Estimates, from a fitted model

# ML-estimated room-temperature resistivity [μΩ cm]
V6ScSi6 97
Pr2Al4Ge2Ir (I4/mmm) 59
TiRh2 54
Fe1.98Cr0.02B 53
In7Ba3 80
Zr4.9Yb0.1Sn3Si 92
PtCuSi 53
Eu0.85Ba0.15B6 568
NbC0.723Si0.241 43.8
Bi12Fe4Pr 222
CuY6Te2 172
Pt2Al9Ba 27.7
Cd2As7Ir12 120
EuCu0.97Pd0.03Bi 131
Ir2LaAs2 106
Y3Co4P4 106
Gd2Sn3B4Ir7 91
Cu3Se 86
Sn2NiPr 47.0
NiCa3N 48.5
Nb4.8Zr0.2Ge13 72
Bi2Zr 75
TaGeAs 196
Sr2Si2Mn 213